Machine-learning estimates, not calculations

Within ML-estimated HSE06, the 1NN complex of a single Be interstitial with the Mg-on-Al substitution in wurtzite AlN is found to have a pair binding energy (Mg_Al(-1) + Be_i(+2) → Mg_Al–Be_i(+1)) of 1.62 eV.
An yttrium atom occupying a beryllium site beside molybdenum in place of one beryllium atom in wurtzite BeO was studied in ML-HSE06, where its binding energy (positive if they attract) (between neutral defects) equals 1.9 eV.
Be replacing a La atom paired with interstitial Cr in hexagonal La2O3 was studied in surrogate HSE06, where its reaction energy gain for Be_La(-1) + Cr_i(+2) → Be_La–Cr_i(+1) equals 1.64 eV.
The Ga_Si-Pd_Si pair in silicon was studied in ML-estimated HSE06 (remark: shallow levels aren't counted), where its +1/0 thermodynamic level below the CBM equals 0.69 eV.
Within estimated HSE06, Nb on Zn's site next to Ta on Zn's site in wurtzite ZnO (P63mc) is found to have a fixed-charge binding energy (q = +3) of -0.7 eV.
Within ML-HSE06, Fe on Hf's site next to a vacancy of Hf in m-HfO2 (remark: shallow levels aren't counted) is found to have a -5/-6 level, VBM-referenced of 4.31 eV.
The Cd_Ga-V_Ga complex in β-Ga2O3 was studied in estimated HSE06, where its binding energy (positive if they attract) (Cd_Ga(-1) + v_Ga(-3) → Cd_Ga–v_Ga(-4)) equals -0.83 eV.
F substituting for O with substitutional Ag on the Al site as its nearest neighbour in rhombohedral perovskite LaAlO3 was studied in ML-estimated HSE06 (remark: shallow levels aren't counted), where its +1/0 ionization level above the VBM equals 0.78 eV.
Within ML-predicted HSE06, Sn at a site normally held by Si as a nearest neighbour of Ag at a site normally held by Si in β-Si3N4 is found to have a binding energy (positive if they attract) (Ag_Si(-3) + Sn_Si(-2) → Ag_Si–Sn_Si(-5)) of -1.73 eV.
Within estimated HSE06, a single C atom replacing P and Br occupying one P site on neighbouring sites in zinc-blende GaP is found to have a binding energy for Br_P(+1) + C_P(-1) → Br_P–C_P(0) of 0.48 eV.
Within ML-predicted r2SCAN, interstitially diffusing S [0] in hafnon, HfSiO4 is found to have a diffusion barrier of 0.55 eV.
The Nb_Ti-Cr_i pair in anatase TiO2 was studied in surrogate HSE06 (remark: shallow levels aren't counted), where its distance of the +3/+2 level below the conduction band equals 1.01 eV.
Si at a site normally held by B directly beside one Cu atom in an interstitial position in bulk hexagonal BN was studied in ML-estimated HSE06 (remark: shallow levels aren't counted), where its transition level above valence band (+2/+1) equals 2.16 eV.
Within estimated HSE06, the Bi_C-Cr_C pair in 4H-SiC (P63mc) (remark: shallow levels aren't counted) is found to have a transition level below conduction band (+1/0) of 0.7 eV.
Substitutional Al on the Zr sublattice diffusing with a Zr vacancy [-5] in ZrO2 (monoclinic) was studied in ML-predicted r2SCAN, where its migration barrier equals 2.21 eV.
The N_Te–V_Te complex, q = +3 in CdTe (F-43m) (zinc-blende) was studied in estimated r2SCAN, where its migration enthalpy equals 1.22 eV.